# Output of a DFT surrogate for real and hypothetical materials

crystal	space group	case	functional	remark	result
V2NiGe2F16	Pm	at 300 K	ML-r²SCAN	-	monoisotopic lattice thermal conductivity 2.06 W/m·K
InSiTe	R-3m	(0001) surface plane	ML-r²SCAN	-	specific surface energy 0.03 J/m^2
Ca8B5N10I	Imma	C dopant on a N site (C_N)	ML-DD-RSH-CAM	further charges may be stable	transition level ε(0/+1) measured from the VBM 0.84 eV
Rb2U3ZrO12	R-3m	-	ML-r²SCAN	-	compression modulus 77 GPa
Mn3Pt4Al	P4/mmm	neutral Pt-site vacancy (V_Pt), in the platinum-rich limit	ML-r²SCAN	-	formation energy 2.24 eV
Ti4Fe6Co3Rh3	C2/m	-	ML-r²SCAN	-	estimated E_gap 0.00 eV
a-Ti0.65Sr0.27La0.08O1.69	-	-	ML-r2SCAN+rVV10	a learned potential made the glass	formation energy per atom (E_form) -3.42 eV/atom
RbHf6Zr3N12	C2/m	-	ML-r²SCAN	-	compression modulus 80 GPa
SrRu2Fe2	I4/mmm	-	ML-r²SCAN	-	modulus of rigidity 36.5 GPa
LiAgGa2S4	Pmn21	(101) surface plane	ML-RPBE	-	H adsorption energy (RPBE) 0.84 eV
InSiTe3	P63/mcm	-	ML-r2SCAN+rVV10	-	estimated E_gap 0.56 eV
SnSe2	P-3m1	Pr dopant on a Sn site (Pr_Sn)	ML-r2SCAN+rVV10 with HSE06 band edges	further charges may be stable; 4f levels left out	transition level ε(-1/0) measured from the VBM 0.37 eV
Sn(100)/ScSb(100) junction	-	-	ML-r2SCAN+rVV10	this method failed a lab check	W_sep 0.80 J/m^2
amorphous Bi51Nb49 oxide	-	-	ML-r2SCAN+rVV10	a learned potential made the glass	formation energy per atom (E_form) -2.23 eV/atom
K8Sr6As9P3	Pnma	-	ML-r²SCAN	-	ε(0) 12.5
NaBiF4	I41/a	T/K = 300	ML-r²SCAN	-	monoisotopic lattice thermal conductivity 1.40 W/m·K
amorphous W0.55Ta0.45 alloy	-	-	ML-r²SCAN	a learned potential made the glass; the modulus is about 15% above a fully relaxed glass's	tensile modulus 185 GPa
Ca2InRh3Ge4	P-4m2	-	ML-r²SCAN	-	plasma frequency 4.44 eV
CaTi4O8	P-1	-	ML-r²SCAN	-	modulus of rigidity 52 GPa
HfPdSn	P4/mmm	-	ML-r²SCAN	-	plasma frequency 2.19 eV
Sr4Ta2O9	P63/m	-	ML-r²SCAN	-	ε(0) 13.3
amorphous Ti0.7Si0.3O1.45N0.36 on GaN	-	-	ML-r2SCAN with hybrid band edges	a learned potential made the glass; this method failed a lab check	electron tunneling barrier 0.86 eV
Sb3As3Cl2O14	C2/c	-	ML-r²SCAN	-	high-frequency dielectric constant ε_∞ 3.32
Ge4AlN2	Cmcm	(001) surface plane	ML-r²SCAN	-	specific surface energy 0.84 J/m^2
crystalline W3AlC4/Al2O3 interface, with 4.5 O/nm² at the interface	-	-	ML-r²SCAN	a learned potential made the glass; this method failed a lab check	gate electrode EWF 4.31 eV
In0.375Ga0.625As0.125Sb0.875/In0.9375Ga0.0625P on GaSb(001)	-	-	ML-HSE06+SOC	this method failed a lab check	CBO (second layer − the first layer) -0.20 eV
Al3O4	Pbcn	-	ML-r2SCAN+rVV10	-	modulus of rigidity 100 GPa
Zr6Ru2Zn	I4/mmm	(001) surface plane	ML-r²SCAN	-	specific surface energy 1.45 J/m^2
KNaSe2O7	P-1	-	ML-r²SCAN	-	r2SCAN high-frequency relative permittivity 2.48
interface of Ga0.5625In0.4375As with In0.3125Ga0.6875As0.3125P0.6875, (110) orientation, at the in-plane lattice constant of InP	-	-	ML-HSE06+SOC	this method failed a lab check	VBO (first layer − the second layer) 0.12 eV
interface of Ge0.25Si0.75 with Sn0.125Ge0.875, (001) orientation, at the in-plane lattice constant of Si0.71875Ge0.28125	-	-	ML-HSE06+SOC	this method failed a lab check	VBO (first layer − the second layer) -1.04 eV
SiBPC2	Pmn21	-	ML-HSE	-	estimated E_gap 1.19 eV